Surrogate-model predictions

| formula | system | method | result |
|---|---|---|---|
| Al2O3 | Mo interstitial in the +1 charge state, corundum | estimated r2SCAN | migration barrier 2.99 eV |
| BeO | interstitially diffusing Hf in the +1 charge state, wurtzite | ML-HSE06 | migration energy 1.8 eV |